Estimated by a model fitted to DFT

Q: What does ML-estimated HSE06 hybrid DFT give for Ta migration by the interstitial mechanism in Ge (Fd-3m) (diamond-cubic, charge +1)?
A: The migration barrier is 1.6 eV.

Q: What does surrogate r2SCAN meta-GGA give for interstitial vanadium diffusion in zinc-blende ZnS (q=+2)?
A: The migration barrier is 1.27 eV.

Q: What does ML-estimated HSE06 hybrid DFT give for Be_i diffusion in CdTe (q=+2)?
A: The migration barrier is 0.65 eV.

Task: estimate the ML-HSE06 hybrid DFT result for Mo_i diffusion in bixbyite Sc2O3 (q=+2).
Answer: migration barrier 1.88 eV

Q: What does surrogate r2SCAN meta-GGA give for N migration by the interstitial mechanism in GaP (F-43m) (zinc-blende, charge -1)?
A: The migration barrier is 1.45 eV.

Task: estimate the estimated r2SCAN meta-GGA result for Si_i diffusion in tetragonal SnO (q=0).
Answer: migration barrier 0.9 eV

Task: estimate the ML-predicted r2SCAN meta-GGA result for vacancy-assisted diffusion of substitutional La on N sites in rock-salt ZrN.
Answer: migration barrier 4.28 eV

Q: What does ML-predicted HSE06 hybrid DFT give for Nb_i diffusion in rhombohedral LiTaO3 (q=+5)?
A: The migration barrier is 3.76 eV.

Task: estimate the ML-r2SCAN meta-GGA result for Bi migration by the interstitial mechanism in C (Fd-3m) (diamond-cubic, charge +1).
Answer: migration barrier 6.03 eV

Task: estimate the estimated HSE06 hybrid DFT result for Cd migration by the interstitial mechanism in Y2O3 (Ia-3) (bixbyite, charge 0).
Answer: migration barrier 0.68 eV

Task: estimate the surrogate r2SCAN meta-GGA result for Ag migration by the vacancy mechanism in NiSi (Pnma) (orthorhombic, on Si's site, paired with a vacancy of Si).
Answer: migration barrier 1.79 eV

Task: estimate the ML-estimated r2SCAN meta-GGA result for vacancy-assisted diffusion of substitutional B on Co sites in hcp Co.
Answer: migration barrier 0.76 eV

Q: What does ML-predicted r2SCAN meta-GGA give for Ta_i diffusion in rhombohedral YOF (q=+2)?
A: The migration barrier is 1.86 eV.

Q: What does ML-estimated r2SCAN meta-GGA give for S_i diffusion in orthorhombic YF3 (q=+2)?
A: The migration barrier is 1.34 eV.

Task: estimate the estimated r2SCAN meta-GGA result for vacancy-assisted diffusion of substitutional F on Rh sites in Rh.
Answer: migration barrier 1.06 eV

Q: What does ML-estimated HSE06 hybrid DFT give for vacancy-assisted diffusion of substitutional Ag on Ga sites in GaSb (q=+1)?
A: The migration barrier is 1.45 eV.

Task: estimate the estimated r2SCAN meta-GGA result for N_i diffusion in ZnTe (q=-3).
Answer: migration barrier 1.4 eV

Task: estimate the estimated r2SCAN meta-GGA result for Zr_i diffusion in ZnSe (q=+2).
Answer: migration barrier 1.31 eV

Task: estimate the estimated r2SCAN meta-GGA result for Nb_i diffusion in ordered zinc-blende SiGe (q=+1).
Answer: migration barrier 1.81 eV

Task: estimate the surrogate r2SCAN meta-GGA result for Be_i diffusion in tetragonal ZrO2 (q=+2).
Answer: migration barrier 1.27 eV

Q: What does ML-predicted r2SCAN meta-GGA give for interstitial vanadium diffusion in AlAs (q=+2)?
A: The migration barrier is 1.69 eV.

Q: What does ML-predicted HSE06 hybrid DFT give for As migration by the interstitial mechanism in TiO2 (I41/amd) (anatase, charge -1)?
A: The migration barrier is 1.26 eV.

Task: estimate the ML-estimated r2SCAN meta-GGA result for H_i diffusion in α-quartz SiO2 (q=-1).
Answer: migration barrier 0.7 eV

Task: estimate the ML-r2SCAN meta-GGA result for As migration by the vacancy mechanism in SnO2 (P42/mnm) (rutile, on Sn's site, paired with a vacancy of Sn, charge -3).
Answer: migration barrier 2.71 eV

Q: What does estimated HSE06 hybrid DFT give for Mn_i diffusion in orthorhombic Si2N2O (q=0)?
A: The migration barrier is 0.41 eV.

Q: What does estimated r2SCAN meta-GGA give for Zn_i diffusion in tetragonal SrTiO3 (q=0)?
A: The migration barrier is 1.13 eV.

Task: estimate the ML-predicted r2SCAN meta-GGA result for Lu migration by the interstitial mechanism in La2O3 (P-3m1) (hexagonal, charge +3).
Answer: migration barrier 1.58 eV

Q: What does ML-estimated HSE06 hybrid DFT give for Ta_i diffusion in Si (q=-1)?
A: The migration barrier is 2.34 eV.

Q: What does ML-predicted HSE06 hybrid DFT give for S_i diffusion in wurtzite BeO (q=0)?
A: The migration barrier is 1.57 eV.

Task: estimate the ML-HSE06 hybrid DFT result for I_i diffusion in β-Si3N4 (q=-1).
Answer: migration barrier 0.11 eV

Q: What does ML-predicted HSE06 hybrid DFT give for vacancy-assisted diffusion of substitutional Si on O sites in corundum Al2O3 (q=0)?
A: The migration barrier is 3.55 eV.

Q: What does estimated HSE06 hybrid DFT give for N migration by the interstitial mechanism in ZnO (P63mc) (wurtzite, charge -3)?
A: The migration barrier is 1.68 eV.